Estimates for ideal, clean interfaces

ZnO2H2(001) (P212121) on top of Ba2ZrS4(001) (I4/mmm) by ML-r2SCAN+rVV10 → work of interfacial separation 1.29 J/m2
Sr3P4(010) (Fdd2) on top of La2O3(01-11) (P-3m1) by ML-r2SCAN+rVV10 → work of interfacial separation 0.77 J/m2
Ir(111)/Al2SiO5(101) by ML-r2SCAN+rVV10 (remark: this method failed a lab check: a work of adhesion's change between two substrates) → work of separation (WoS) 0.93 J/m2
YSi2(001) (I41/amd) on top of SrBi2Ta2O9(100) (Cmc21) by ML-r2SCAN+rVV10 (remark: this method failed a lab check: work of separation) → work of interfacial separation 2.17 J/m2
Hf2Si(101) (I4/mcm) on top of Ti8Se3(001) (C2/m) by ML-r2SCAN+rVV10 → work of interfacial separation 2.93 J/m2
K2S(110) (Fm-3m) on top of SrBi2O4(100) (C2/m) by ML-r2SCAN+rVV10 → work of interfacial separation 0.3 J/m2
Co2MnSi(110) (Fm-3m) on top of PtIn2(110) (Fm-3m) by ML-r2SCAN+rVV10 → work of interfacial separation 2.65 J/m2
NbO(100) (Pm-3m) on top of CoO(100) (Fm-3m) by ML-r2SCAN+rVV10 (remark: this method failed a lab check: work of separation) → work of interfacial separation 3.14 J/m2